Approximate values from a learned model for possibly hypothetical materials (not simulated directly).

Ga6ZrSc5 (Cmmm) by ML-r2SCAN meta-GGA → free-carrier plasma frequency 3.41 eV
Fm-3m SrF2 (110)/R-3m TlBiS2 (0001) stack by ML-r²SCAN+rVV10 with HSE06 band edges → valence band offset of the film with respect to the substrate -4.81 eV
LuCuZnAs2 (P3m1) by ML-r2SCAN meta-GGA → high-frequency dielectric constant 17.2
AlTlRbCsS4 (C2/c), (100)-oriented surface, from the bulk band edges by ML-HSE06 hybrid DFT → E_vac − E_VBM 5.54 eV
In0.1875Ga0.8125As0.625Sb0.375/InAlSb (In content 18.75%), pseudomorphic on GaAs(001) by ML-HSE06+SOC (remark: this method failed a lab check) → conduction band offset of the second layer with respect to the first layer -0.02 eV
Y2Re2Ge3 (Pm) by ML-r2SCAN meta-GGA → estimated energy band gap 0.00 eV
Li2SiSe2S (C2), calculated at 300 K by ML-r2SCAN meta-GGA → isotopically pure lattice thermal conductivity 4.6 W/m-K
CoSi deposited on 3C-SiC (110) by ML-r²SCAN with HSE06 band edges (remark: this method failed a lab check) → n-type barrier height 0.60 eV
AuCu3 on ZnS(001) by ML-r²SCAN with HSE06 band edges (remark: this method failed a lab check) → n-type barrier height 1.55 eV
Ti3Ir deposited on AlGaN2 (000-1) by ML-r²SCAN with HSE06 band edges (remark: this method failed a lab check) → n-type barrier height 1.54 eV
IrTe2 contact to 1L-ZrSe2 by ML-r²SCAN+rVV10 with HSE06 band edges (remark: this method failed a lab check) → n-type barrier height 0.26 eV
Li2VGaSi3W3Au4 (P4mm) by ML-r2SCAN meta-GGA → shear modulus of elasticity 59 GPa
RuBe8Zn7S16 (P1) by ML-r2SCAN meta-GGA → high-frequency dielectric constant 5.96
Sm4TiBPdRh (P2/c) by ML-r2SCAN meta-GGA → shear modulus of elasticity 25.2 GPa
Ti6OCr2 (Pnnm), (103)-oriented surface by ML-r2SCAN meta-GGA → γ_surf 2.18 J/m^2
AuRuCdVO6 (Pnma) by ML-r²SCAN, quasi-harmonic to first order → direction-averaged linear expansion coefficient α_L(300 K) computed with the r2SCAN functional 6.7 ×10⁻⁶ K⁻¹
In2PtPd3 (Cmmm) by ML-r2SCAN meta-GGA → estimated energy band gap 0.00 eV
GaFe4Zn (P-3m1), (01-11)-oriented surface by ML-r2SCAN meta-GGA → work function φ 4.11 eV
V14Zn3Ir15Au4 (P4/mmm) by ML-r2SCAN meta-GGA → formation energy from the elements -0.47 eV/atom
Mg2Pd3Pa (R-3m), (10-11) surface by ML-r2SCAN meta-GGA → γ_surf 1.30 J/m^2
AuRhRuNb (Pmmm) by ML-r2SCAN meta-GGA → incompressibility 253 GPa
amorphous 63.2TeO2–17Ta2O5–19.9WO3 (mol%) by ML-r²SCAN+rVV10 (remark: a learned potential made the glass) → formation energy relative to the pure elements -1.90 eV/atom
amorphous N45Sr37Al18 by ML-r2SCAN meta-GGA (remark: a learned potential made the glass) → formation energy relative to the pure elements -1.19 eV/atom
AlZn2CuS4 (I-42m), Mg on the Cu site, under the most favorable growth conditions for the defect by ML-r²SCAN with HSE06 band edges (remark: further charges may be stable) → formation energy (E_F = E_g/2) 0.52 eV
TiFeBiSrO6 (R3), calculated at 300 K by ML-r2SCAN meta-GGA → isotopically pure lattice thermal conductivity 2.87 W/m-K
amorphous 39BaO–36SiO2–25HfO2 (mol%) by ML-r2SCAN meta-GGA (remark: a learned potential made the glass) → zero-frequency dielectric constant 11.5
InGaSeS2 (Cmc21) by ML-HSE06 hybrid DFT → high-frequency dielectric constant 6.20
a-As27Ge32S41 by ML-r²SCAN with HSE06's shift (remark: a learned potential made the glass; this method failed a lab check) → estimated band gap energy by the Tauc method 1.25 eV
Ga4TeSe3 (P6_3mc), (10-10)-oriented surface, from the bulk band edges by ML-r²SCAN+rVV10 → E_vac − E_VBM 5.00 eV
Mo2GeB (P6_3/mmc), (10-12)-oriented surface by ML-r2SCAN meta-GGA → γ_surf 2.16 J/m^2
CaY2HfO6 (R3) by ML-r2SCAN meta-GGA → shear modulus of elasticity 67 GPa
C7H7BrN2S (P-1) by ML-r2SCAN meta-GGA (remark: without LO-TO splitting) → highest phonon wavenumber at q = 0 (without LO–TO splitting) 3181 cm-1